## monolayer MoSi2N4 on NiAl(110)
ML-r²SCAN+rVV10 results
energy per unit area to separate the interface into unrelaxed slabs: 0.3 J m⁻²

## single-layer arsenene supported on Ag(111)
ML-r²SCAN+rVV10 results
energy per unit area to separate the interface into unrelaxed slabs: 0.8 J m⁻²

## single-layer Bi₂Te₃ supported on IrTe₂
ML-r²SCAN+rVV10 results
energy per unit area to separate the interface into unrelaxed slabs: 0.3 J m⁻²

## single-layer MoSe₂ supported on Pb(100)
ML-r²SCAN+rVV10 results
energy per unit area to separate the interface into unrelaxed slabs: 0.4 J m⁻²

## single-layer MoTe₂ supported on Re(0001)
ML-r²SCAN+rVV10 results
energy per unit area to separate the interface into unrelaxed slabs: 1.4 J m⁻²

## single-layer MoTe₂ supported on In(101)
ML-r²SCAN+rVV10 results
energy per unit area to separate the interface into unrelaxed slabs: 0.4 J m⁻²

## single-layer SnSe₂ supported on PtTe
ML-r²SCAN+rVV10 results
energy per unit area to separate the interface into unrelaxed slabs: 0.3 J m⁻²

## monolayer Bi2Te3 on Co(10-10)
ML-r²SCAN+rVV10 results
energy per unit area to separate the interface into unrelaxed slabs: 2.2 J m⁻²